Estimates, from a fitted model

ML-estimated fundamental gap [electron volts]
InSb<sub>0.1</sub>P<sub>0.9</sub>: 1.12
GeO<sub>3</sub>Ti: 2.27
Ba<sub>2.99</sub>Sr<sub>0.01</sub>Gd<sub>2</sub>As<sub>4</sub>S<sub>16</sub>: 2.58
Cu<sub>0.32</sub>Bi<sub>1.98</sub>Sm<sub>0.02</sub>Se<sub>3</sub>: 0.68
In<sub>1.92</sub>Tl<sub>0.08</sub>Se<sub>3</sub>: 1.76
Ba<sub>2</sub>Ag<sub>2</sub>ZrSe<sub>5</sub>: 1.28
K<sub>2</sub>TiAg<sub>2</sub>S<sub>4</sub>: 2.29
Bi<sub>2</sub>O<sub>0.98</sub>S<sub>2.02</sub>: 0.98
Cu<sub>3</sub>N<sub>0.49</sub>S<sub>0.49</sub>O<sub>0.05</sub>: 1.37
LiNdHIO4: 3.51
Cs<sub>2</sub>Te<sub>0.95</sub>Se<sub>0.05</sub>Cl<sub>6</sub> (Fm-3m): 2.77
AgGeIrS<sub>4</sub>: 1.49
Dy<sub>0.52</sub>Bi<sub>0.48</sub>VO<sub>4</sub>: 2.63
Ba<sub>3</sub>ZnCrP<sub>4</sub>O<sub>17</sub>: 2.79
Sb<sub>1.02</sub>Bi<sub>0.98</sub>Te<sub>3</sub>: 0.16
Mn<sub>0.47</sub>Zn<sub>0.53</sub>GeN<sub>2</sub>: 2.65
AuI<sub>5</sub>O<sub>15</sub>Sr: 2.54
La<sub>4</sub>FeS<sub>6</sub>Se: 1.41
SrScTlS3: 2.06
Cd<sub>3</sub>As<sub>1.3</sub>P<sub>0.7</sub>: 0.19
Ga<sub>1.96</sub>Al<sub>0.04</sub>O<sub>3</sub>: 5.00
K<sub>2</sub>FeSn<sub>3</sub>Te<sub>8</sub>: 0.78
Na<sub>0.9</sub>Li<sub>0.1</sub>AlSnO<sub>4</sub>: 4.66
Si<sub>0.7</sub>As<sub>0.3</sub>: 0.98
InCuSe<sub>0.22</sub>S<sub>1.78</sub>: 1.36
Fe<sub>0.1</sub>Pb<sub>0.9</sub>Se: 0.42
Al0.8Mn0.2N: 3.65
Cu<sub>3</sub>NbS<sub>3.7</sub>Se<sub>0.3</sub>: 2.51
Na<sub>2</sub>Sn<sub>2</sub>Hg<sub>3</sub>Se<sub>8</sub>: 1.81
Pb<sub>2</sub>Si<sub>0.97</sub>Ti<sub>0.03</sub>O<sub>4</sub>: 3.52
AlFe<sub>2</sub>Bi<sub>4</sub>S<sub>8</sub>Cl<sub>5</sub>: 1.15
RbNa<sub>4</sub>CoO<sub>4</sub>: 1.30